Machine-learning estimates, not calculations

Formula, Space group, System, Functional, Result
monoclinic HfO2, -, Br on O's site next to interstitial N, ML-HSE06, binding energy of the neutral pair 3.22 eV
α-Al2O3, R-3c, Be at an Al site next to the Al vacancy, ML-estimated HSE06, complex binding energy for total charge +3 0.23 eV
4H-SiC, -, single Co interstitial next to the Mg_Si substitutional defect, estimated HSE06, binding energy with the Fermi level at the valence band's top 0.97 eV
β-Ga2O3, -, Li_Ga-W_Ga complex, ML-HSE06, binding energy (positive if they attract) (Li_Ga(-1) + W_Ga(+3) → Li_Ga–W_Ga(+2)) 1.71 eV
β-Si3N4, P63/m, B_Si-Fe_Si complex, ML-predicted HSE06, fixed-charge binding energy for B_Si(-1) + Fe_Si(-1) → B_Si–Fe_Si(-2) -0.35 eV
monoclinic ZrO2, P21/c, cadmium replacing a zirconium atom next to a copper atom at an interstitial site, ML-HSE06, "binding energy, neutral complex from neutral partners 6.21 eV"
zinc-blende GaSb, F-43m, Cr interstitial paired with a H_i interstitial, surrogate HSE06, binding energy at E_F = the valence band's top 0.4 eV
silicon, -, Au_Si-Pt_Si complex, estimated HSE06, binding energy (positive if they attract) (Au_Si(-1) + Pt_Si(0) → Au_Si–Pt_Si(-1)) 1.59 eV
bulk 2H-WS2, -, complex of silicon replacing a tungsten atom and substitutional zinc on the tungsten sublattice, ML-estimated HSE06, stabilization energy of the pair in Si_W(-1) + Zn_W(-1) → Si_W–Zn_W(-2) 0.29 eV
rock-salt MgO, -, Fe-on-Mg substitution and Cu on the Mg sublattice on neighbouring sites, ML-estimated HSE06, reaction energy gain for Cu_Mg(+1) + Fe_Mg(+1) → Cu_Mg–Fe_Mg(+2) -0.15 eV
ZB InP, -, complex of a vacant In site and As substituting for In at nearest-neighbour separation, ML-HSE06, neutral binding energy 1.66 eV
diamond, -, substitutional boron on the carbon sublattice next to a carbon vacancy, ML-predicted HSE06, defect-pair binding energy for B_C(-1) + v_C(+1) → B_C–v_C(0) 3.13 eV